Machine-learning estimates, not calculations

crystal  system  method  remark  result
corundum (Al<sub>2</sub>O<sub>3</sub>)  F<sub>O</sub>–Se<sub>O</sub> center  surrogate hybrid DFT (HSE06)  shallow levels aren't counted  transition level below conduction band (+3/+2) 7.11 eV
baddeleyite (ZrO<sub>2</sub>)  Zn<sub>Zr</sub>–H<sub>i</sub> center  surrogate hybrid DFT (HSE06)  shallow levels aren't counted  transition level below conduction band (-1/-3) 0.62 eV